Surrogate-model predictions for real and hypothetical materials

Q: What does ML-r2SCAN+rVV10 give for La4TaGa2Sn2Sb3 in Cm?
A: The density is 7.3 g/cm³.